ML estimates for materials that may not exist

crystal & symmetry & theory & estimated electronic band gap [eV] \\
\hline
Cu(OH)Br & P-1 & ML-HSE06 & 2.6 \\
Ta2MoSe4S2 & P3m1 & ML-HSE06 & 0.0 \\
Sr3Gd2Ge2Te3O19 & I41/a & ML-DD-RSH-CAM with spin-orbit coupling & 6.1 \\
As2CuOY2 & No. 12 & ML-HSE06 & 0.0 \\
Br3Cl9ITi5 & No. 31 & ML-HSE06 & 1.6 \\
MgHg2Se3 & I-4m2 & ML-G0W0 with spin-orbit coupling & 0.9 \\
Ag2Cl2HgSe & No. 36 & ML-HSE06 & 2.4 \\
BaF6Te & No. 43 & ML-HSE06 & 7.0 \\
RbLaW2O8 & C2/m & ML-DD-r²SCANH with spin-orbit coupling & 6.4 \\
HfS4Ti & No. 12 & ML-HSE06 & 1.0 \\
AsO4RbSr & No. 11 & ML-HSE06 & 5.7 \\
C14H15N5O4 & P-1 & ML-HSE06 & 3.0 \\
Mg2TeI2 & R-3m & ML-HSE06+D3 & 2.4 \\
CaFe4C3 & P4/mmm & ML-HSE06 & 0.0 \\
Ba2LaSe5Sn & No. 121 & ML-HSE06 & 0.0 \\
BiCsMg2Te & No. 62 & ML-HSE06+D3 & 1.5 \\
Pb2BeSi2O7 & P42/mnm & ML-HSE06 & 4.4 \\
Na5PPo & No. 123 & ML-HSE06 & 1.0 \\
NiPaS3Tl & No. 63 & ML-HSE06 & 1.4 \\
LiNa3Rb4Se4 & No. 62 & ML-HSE06 & 3.0 \\
scandium zirconate & No. 1 & ML-GW (G0W0 from r²SCAN) & 6.3 \\
AlH5Mg & No. 20 & ML-HSE06 & 4.3 \\
BrI2Tl3 & No. 71 & ML-HSE06 & 2.6 \\
Ge2HgMgP4 & No. 82 & ML-HSE06 & 1.8 \\
Al2CoGa & No. 62 & ML-HSE06 & 0.0 \\
AsS3Sb & No. 28 & ML-HSE06 & 2.0 \\
YAu2Zn2Ga2 & P-4m2 & ML-HSE06 & 0.0 \\
Mo3Sb & P4/nmm & ML-HSE06 & 0.0 \\
Al8In8Na16Se31Te & No. 1 & ML-HSEsol & 2.8 \\
N6Si3Y2 & No. 12 & ML-HSE06 & 3.6 \\
Ti6Pd2C & P21/c & ML-HSE06 & 0.0 \\
Au2F11HNi & No. 14 & ML-HSE06 & 3.5 \\